crystal & functional & remark & formation energy per atom [eV per atom] \\
\hline
amorphous 25.6Al2O3-44.9SiO2-26.9MgO-2.6Ta2O5 (mol%) & ML-r2SCAN & a learned potential made the glass & -3.00 \\